Surrogate-model predictions

zinc-blende SiGe (F-43m), nearest-neighbor pair of interstitial Mn and Mg at a Ge site, an ordered alloy
functional: estimated HSE06
pair binding energy for a Fermi level at the valence band's top: 1.47 eV

bixbyite In2O3, nearest-neighbor pair of a Na atom at an interstitial site and Mn substituting for In
functional: surrogate HSE06
binding energy of the pair in charge state +1: 0.17 eV

monoclinic HfO2, complex of interstitial Cu and an extra, interstitial H atom
functional: ML-predicted HSE06
binding energy (positive if they attract) (Cu_i(+2) + H_i(+1) → Cu_i–H_i(+3)): -0.32 eV

bixbyite Sc2O3, substitutional Na on the Sc sublattice beside substitutional Mg on the Sc sublattice
functional: ML-estimated HSE06
fixed-charge binding energy (q = -3): -0.42 eV

h-BN (P63/mmc), Y_B substitution next to an extra, interstitial carbon atom
functional: ML-HSE06
binding energy with the Fermi level at mid-gap: 1.32 eV

zinc-blende GaAs, extra, interstitial chlorine atom beside lanthanum at a gallium site
functional: ML-predicted HSE06
neutral complex dissociation energy: 0.34 eV

diamond-cubic Ge, nitrogen atom occupying a germanium site paired with strontium replacing a germanium atom
functional: ML-estimated HSE06
binding energy associated with N_Ge(0) + Sr_Ge(0) → N_Ge–Sr_Ge(0): 2.21 eV

HfZrO4 (Pc), one Te atom in place of a host O atom directly beside the Co_i defect, an ordered alloy
functional: ML-estimated HSE06
charge-conserving binding energy for Te_O(-2) + Co_i(-1) → Te_O–Co_i(-3): 0.63 eV

4H-SiC (P63mc), La on the C sublattice and an empty C lattice site side by side
functional: estimated HSE06
binding energy (positive if they attract) (La_C(-1) + v_C(0) → La_C–v_C(-1)): 3 eV

β-Ga2O3 (C2/m), Mo on Ga's site next to a vacancy of Ga
functional: estimated HSE06
association energy for Mo_Ga(+2) + v_Ga(-2) → Mo_Ga–v_Ga(0): 2.97 eV

α-Al2O3, titanium replacing an aluminum atom beside a tin atom occupying an aluminum site
functional: ML-HSE06
pair binding energy at total charge +2: -0.4 eV

wurtzite ZnO, single Hf atom replacing Zn and the N_i defect side by side
functional: ML-predicted HSE06
binding energy (attraction positive) for Hf_Zn(+2) + N_i(0) → Hf_Zn–N_i(+2): 0.42 eV

wurtzite GaN (P63mc), C atom occupying a Ga site paired with interstitial Ni
functional: surrogate HSE06
complex binding energy for total charge +2: 0.75 eV

rutile GeO2 (P42/mnm), aluminum in place of one germanium atom paired with a Ba_Ge substitution
functional: ML-estimated HSE06
binding energy associated with Al_Ge(-1) + Ba_Ge(+2) → Al_Ge–Ba_Ge(+1): 1.24 eV

diamond cubic Si (Fd-3m), Pd at a Si site paired with an extra, interstitial O atom
functional: surrogate HSE06
energy released by the reaction Pd_Si(-1) + O_i(0) → Pd_Si–O_i(-1): 0.48 eV

α-quartz SiO2, extra Li atom between lattice sites paired with the F-on-O substitution at nearest-neighbour distance
functional: estimated HSE06
binding energy (positive if they attract) (F_O(+1) + Li_i(+1) → F_O–Li_i(+2)): -1.11 eV